Within ML-r²SCAN+rVV10, P42/mnm IrO2(100) on I4/mmm In(101), fit 4 (remark: this method failed a lab check) is found to have a work of separation of 2.5 J/m².
RuIn3(100) on top of Bi2TeO5(100) was studied in ML-r²SCAN+rVV10 (remark: this method failed a lab check), where its work of separation equals 0.8 J/m².
CsF(100) on top of InGaN2(100) [wurtzite (11-20)], coincidence cell 2 was studied in ML-r²SCAN+rVV10 (remark: this method failed a lab check), where its work of separation equals 1.0 J/m².
Cs2O(10-14) on top of GaAs(110) was studied in ML-r²SCAN+rVV10 (remark: this method failed a lab check), where its work of separation equals 0.5 J/m².
BaZnO2(01-12) on top of MgGeP2(001) was studied in ML-r²SCAN+rVV10 (remark: this method failed a lab check), where its work of separation equals 1.8 J/m².
I-42d AgAlTe2(101) on R-3m CdCN2(01-12) was studied in ML-r²SCAN+rVV10 (remark: this method failed a lab check), where its work of separation equals 0.6 J/m².
Within ML-r²SCAN+rVV10, I41/a BaMoO4(001) on P43212 SiO2(001) (remark: this method failed a lab check) is found to have a work of separation of 1.9 J/m².
Within ML-r²SCAN+rVV10, P4/mbm RbAlF4(001) on F-43m AlSb(110) (remark: this method failed a lab check) is found to have a work of separation of 0.1 J/m².
Within ML-r²SCAN+rVV10, ScAlN2(100) [wurtzite (11-20)] on top of SnS2(0001) (remark: this method failed a lab check) is found to have a work of separation of 0.6 J/m².
BaCu2O2(001) on top of Ga2Se3(010) was studied in ML-r²SCAN+rVV10 (remark: this method failed a lab check), where its work of separation equals 1.1 J/m².
InN(0001)A on top of CsCl(100) was studied in ML-r²SCAN+rVV10 (remark: this method failed a lab check), where its work of separation equals 0.8 J/m².
Within ML-r²SCAN+rVV10, rhombohedral Ga2O3(0001) on top of Ta(110) (remark: this method failed a lab check) is found to have a work of separation of 2.6 J/m².
YPt2(110) on top of WTe2(001) was studied in ML-r²SCAN+rVV10 (remark: this method failed a lab check), where its work of separation equals 1.2 J/m².
Within ML-r²SCAN+rVV10, MgCu2(110) on top of Nb2AlC(0001) (remark: this method failed a lab check) is found to have a work of separation of 3.8 J/m².
Within ML-r²SCAN+rVV10, Cu3Al(001) on top of LaMg2(110), coincidence cell 2 (remark: this method failed a lab check) is found to have a work of separation of 2.4 J/m².
W2C(101) on top of CaAg(010) was studied in ML-r²SCAN+rVV10 (remark: this method failed a lab check), where its work of separation equals 2.5 J/m².